Learned estimates of DFT results for known or invented materials (not simulated directly)

## AgGa3As2S2 in C2
ML-r²SCAN results
electronic permittivity by r2SCAN: 9.0

## GeInPSi in Pmc2<sub>1</sub>, orthorhombic
ML-r²SCAN results
electronic permittivity by r2SCAN: 11.9

## KBaYB6O12 in R3
ML-HSE06 results
electronic permittivity: 2.50

## B<sub>6</sub>CrO<sub>12</sub> in R-3, rhombohedral
ML-HSE06 results
electronic permittivity: 3.39

## AlRhS<sub>3</sub> in Pnma, orthorhombic
ML-r²SCAN results
electronic permittivity: 7.40

## Mg3Ti2SiGe3O15 in C2/c
ML-HSE06 results
electronic permittivity: 3.54

## BaAg2SnSe2S2 in C2
ML-r²SCAN results
electronic permittivity by r2SCAN: 6.62

## Sc3CrS6 in R-3
ML-HSE06 results
electronic permittivity: 7.39

## MnV3O9 in C2/c
ML-r2SCAN+U+rVV10 and HSE06 results
electronic permittivity: 4.17

## O<sub>7</sub>PbZr<sub>3</sub> in P2<sub>1</sub>/m, monoclinic
ML-r²SCAN results
electronic permittivity by r2SCAN: 4.88

## potassium heptafluoroprotactinate(V) in C2/c, monoclinic
ML-r²SCAN results
electronic permittivity: 2.40

## N<sub>4</sub>O<sub>3</sub>Sc<sub>6</sub> in P-62m, hexagonal
ML-r²SCAN results
electronic permittivity by r2SCAN: 6.80